Estimated by a model fitted to DFT

ML-predicted r2SCAN+rVV10 gives Ta3B2(110) (P4/mbm)/SrHBr(001) (P4/nmm) (remark: this method failed a lab check: work of separation) an ideal work of separation of 0.59 J/m2.

ML-predicted r2SCAN+rVV10 predicts that Pm-3n Nb3Au(111) on I41/amd GdVO4(100) (remark: this method failed a lab check: work of separation) has an ideal work of separation of 2.26 J/m2.

ML-predicted r2SCAN+rVV10 predicts that Fe2B(001) (I4/mcm)/Ta4N5(001) (I4/m) has an ideal work of separation of 2.73 J/m2.

ML-predicted r2SCAN+rVV10 gives Au(100) (Fm-3m)/Rh2O3(001) (Pbcn) (remark: this method failed a lab check: work of separation) an ideal work of separation of 1.85 J/m2.

ML-predicted r2SCAN+rVV10 predicts that YPd3(111) (Pm-3m)/MgMoN2(0001) (P63/mmc) (remark: this method failed a lab check: work of separation) has an ideal work of separation of 3.16 J/m2.

ML-predicted r2SCAN+rVV10 gives AgCuS(001) (Cmcm)/HgF2(111) (Fm-3m) an ideal work of separation of 1.34 J/m2.

ML-predicted r2SCAN+rVV10 predicts that KNdS2(10-14) (R-3m)/MoO3(100) (Pnma) has an ideal work of separation of 0.61 J/m2.

ML-predicted r2SCAN+rVV10 gives K2S3(100) (Cmc21)/TlBiS2(0001) (R-3m) an ideal work of separation of 0.21 J/m2.

ML-predicted r2SCAN+rVV10 predicts that NiMnSb(111) (F-43m)/Cs2S(101) (Pnma) (remark: this method failed a lab check: work of separation) has an ideal work of separation of 0.69 J/m2.